Machine-learning estimates, not calculations

| crystal | space group | case | functional | remark | result |
|---|---|---|---|---|---|
| β-Ga2O3 | C2/m | Cl_O-Cr_i pair | ML-HSE06 | - | Fermi-level-dependent binding energy at mid-gap -0.88 eV |
| SiC | P63mc | Si-site Cu with an adjacent Si vacancy, q = +2, 4H | ML-estimated HSE06 | - | diffusion barrier 4.32 eV |
| silicon | - | Ag on Si's site next to Ge on Si's site | ML-estimated HSE06 | - | binding energy (attraction positive) for Ag_Si(-1) + Ge_Si(0) → Ag_Si–Ge_Si(-1) 0.11 eV |
| monoclinic HfO2 | - | substitutional zirconium on the hafnium sublattice paired with an extra, interstitial cobalt atom | estimated HSE06 | shallow levels aren't counted | +3/+2 level, VBM-referenced 1.35 eV |